# Learned estimates of DFT results

Formula	Symmetry	System	Theory	Remark	Result
monolayer GeS on Ag(100)	-	-	ML-r²SCAN+rVV10	-	work of adhesion W_adh for rigid separation 0.82 J/m²
a-Sc0.5Si0.5O0.7N0.7/GaN stack	-	-	ML-r²SCAN with hybrid band edges	a learned potential made the glass; this method failed a lab check	ΔEc (Sc0.5Si0.5O0.7N0.7 relative to GaN) 1.84 eV
VSe2/single-layer ZrSe2 contact	-	-	ML-r²SCAN+rVV10 with HSE06 band edges	this method failed a lab check	n-type barrier height 0.36 eV
CuTe/N-terminated diamond (111) interface	-	-	ML-r²SCAN	-	interfacial energy γ 4.04 J/m²
Mo1 N2	#194	H interstitial	ML-r²SCAN+rVV10 with HSE06 band edges	further charges may be stable	(1-/0) level relative to the valence band maximum 1.50 eV
CaTi3Mn4Cu4Sn2	R3m	-	ML-r²SCAN	-	plasma energy ħω_p 2.18 eV
amorphous Ga57Al32In11 oxide	-	-	ML-r²SCAN+rVV10	a learned potential made the glass	elastic modulus 126 GPa
Ba4 In1 Sn1	#46	-	ML-r²SCAN	-	B0 17.8 GPa
Cs2 F12 Ga3 Rb1	#166	-	ML-r²SCAN	-	high-frequency dielectric constant 2.14
In0.5625Ga0.4375As0.0625P0.9375–In0.3125Al0.25Ga0.4375As heterointerface, coherently strained to (001)-oriented Al0.875Ga0.125As	-	-	ML-HSE06 + spin-orbit coupling	this method failed a lab check	electron barrier from In0.5625Ga0.4375As0.0625P0.9375 into In0.3125Al0.25Ga0.4375As -0.09 eV
Ni1 Ru3 Tb2	#166	(10-11) surface	an ML model of the study of adsorption in HSE06 (starting from r²SCAN's structures)	-	ΔE_H* (HSE06) -0.87 eV
a-H-C-Hf (31 at.% C and 31 at.% Hf, balance H, mass density 1.772 g cm⁻³)	-	-	ML-r²SCAN+rVV10	a learned potential made the glass	E_form -0.57 eV/atom
Al1 Bi1 In1 Te1	#2	T = 300 K	ML-r²SCAN+rVV10	-	κL (isotopically pure) 2.72 W/(m·K)
Zr18TaZn2Co3	P-31m	-	ML-r²SCAN	-	B0 101 GPa
a-Te-Ge (11 at.% Ge, balance Te)	-	-	an ML model of a learned potential	-	density 5.60 g cm⁻³
Al0.125Ga0.875N/In0.25Ga0.75N on AlN(0001)	-	-	ML-HSE06 + spin-orbit coupling	this method failed a lab check	electron barrier from Al0.125Ga0.875N into In0.25Ga0.75N -0.88 eV
film of TiZn on a-Al2O3	-	-	ML-r²SCAN	a learned potential made the glass	work of adhesion Wad for rigid separation 1.82 J/m²
Ba4 Pb1 S5	#166	neutral vacancy on the Ba sublattice, at the Ba-rich extreme	ML-r²SCAN+rVV10	-	formation enthalpy 6.92 eV
ZrNi2Si2/Si (001) interface	-	-	ML-r²SCAN with HSE06 band edges	this method failed a lab check	n-type barrier height 0.50 eV
amorphous Si58P42 oxynitride with 29% N	-	-	ML-r²SCAN	a learned potential made the glass	zero-frequency dielectric constant 5.12
monolayer phosphorene on Tl(0001)	-	-	ML-r²SCAN+rVV10 with HSE06 band edges	this method failed a lab check	n-type barrier height 0.29 eV
ZrTi2Ag2Ge	P-6m2	-	ML-r²SCAN	-	B0 118 GPa
Cu1 S1 Sc2	#63	-	ML-r²SCAN	-	plasma energy ħω_p 3.34 eV
O9 Sb2 Sr4	#176	interstitial O, in the growth regime where the defect forms most readily	ML-r²SCAN with HSE06 band edges	further charges may be stable	formation energy with the Fermi level at midgap 1.60 eV